Please note that all values here are machine-learned estimates of the indicated method's results, not actual calculations or measurements. Some random noise has been added.

Entry for a defect pair of zinc in an interstitial position and an iron dopant on a zirconium site (Zn$_\text{i}$–Fe$_\text{Zr}$) in baddeleyite (zirconia): surrogate HSE06 E$_{bind}$ (energy released on pairing) for neutral pair from neutral constituents = 5.6 eV.
Modelling sulfur-site chlorine complexed with sulfur-site oxygen (Cl_S–O_S) in zinc-blende ZnS (F-43m, #216) with surrogate HSE06, one finds that the E_bind (neutral pair from neutral constituents, positive = bound) is about 1.0 eV.
In the surrogate HSE06 description of the Se_O–N_O complex in cassiterite (tin dioxide), the binding energy Eb (positive if bound) for neutral defects is 0.96 eV.
Within the surrogate HSE06 approximation, the binding energy (positive if they attract) (between neutral defects) for Na on Be's site next to interstitial H in wurtzite BeO (P63mc) takes the value 6.43 eV.
